# Learned estimates of DFT results for materials that may not exist (not calculations)

formula & space group & theory & remark & result \\
\hline
Sr-terminated SrZrO3(101) (orthorhombic perovskite structure) with an Al3Sc(111) overlayer & - & ML-r2SCAN+rVV10 & this method failed a lab check & work of separation 1.12 J/m² \\
BeGaPSe & R3m & ML-r2SCAN+rVV10 & - & shear modulus 55 GPa \\